This document contains no calculations or measurements, only machine-learned estimates of what each named method would give. Some random noise has been added.

With exchange and correlation described by ML-HSE06, the defect-pair binding energy for the Au interstitial in the first coordination shell of one Sc atom in an interstitial position in BAs (F-43m) (remark: all defects neutral) is about 1.9 eV.
For a system consisting of the C_O substitutional defect and C on the Ti sublattice on neighbouring sites in rutile TiO2, the ML-HSE06 pair stabilization energy (energy saved by combining two neutral defects into a neutral complex) is 2.0 eV.
Property: pair dissociation energy (energy needed to split the neutral pair into isolated neutral defects); system: Au occupying one Sc site directly beside a single Bi atom replacing O in bixbyite Sc2O3; ML-HSE06 value: 3.4 eV.
The ML-HSE06 result for the pair binding strength (energy by which the neutral pair lies below its separate neutral constituents) of the nearest-neighbour configuration of Hf at a site normally held by Al and the Ni interstitial in Al2O3 (C2/m) is 1.09 eV.
Checked the ML-HSE06 binding energy (energy released when two neutral defects form a neutral pair) for one F atom in place of a host O atom with interstitial vanadium as its nearest neighbour in rhombohedral LaAlO3 and got 0.0 eV.
Estimated defect-pair binding energy for the Cr_Zn substitutional defect with a vacancy on the Zn sublattice as its nearest neighbour in ZnO (remark: all defects neutral) (ML-HSE06): about 3.36 eV.
The ML-HSE06 value of the association energy (energy released on pairing, with all species neutral) for the first-neighbour pair formed by Ta occupying one Sc site and S at an interstitial site in bixbyite Sc2O3 is 4.8 eV.
Here the pair binding strength (energy by which the neutral pair lies below its separate neutral constituents) for the first-neighbour pair formed by Sb at a site normally held by Se and one Sb atom in place of a host Se atom in monolayer MoSe2 is given by ML-HSE06 as 0.6 eV.
ML-HSE06 predicts the binding energy (neutral pair relative to its separate neutral parts, positive if bound) for a defect pair in SrTiO3 with the Be_Sr substitutional defect next to the H_O substitutional defect to be 0.4 eV.
The ML-HSE06 data give the defect binding energy (pair and separate parts all uncharged, positive means bound) for WS2 (P63/mmc) containing Au at an interstitial site and Te at a site normally held by S as nearest neighbours as -0.02 eV.
In ML-HSE06, the pair binding strength (energy by which the neutral pair lies below its separate neutral constituents) associated with substitutional Sb on the N site adjacent to the Cu_i defect in BN (P63/mmc) is 0.5 eV.
The ML-HSE06 functional places the pair stabilization energy (energy saved by combining two neutral defects into a neutral complex) for the Ru-on-In substitution and one Zn atom in an interstitial position on neighbouring sites in In2O3 (Ia-3) at 0.1 eV.
Within ML-HSE06, the binding energy (energy released when two neutral defects form a neutral pair) for the 1NN complex of interstitial Fe with substitutional P on the B site in BAs (F-43m) comes to about 1.1 eV.
Our ML-HSE06 estimate of the binding energy (drop in energy from two distant neutral defects to one neutral pair) for the Y-on-Ga substitution and Zn at a site normally held by Ga on neighbouring sites in β-Ga2O3 is 0.91 eV.
In ML-HSE06, the pair binding energy associated with the As-on-O substitution next to Na at an interstitial site in wurtzite BeO (remark: all defects neutral) is about 4.72 eV.
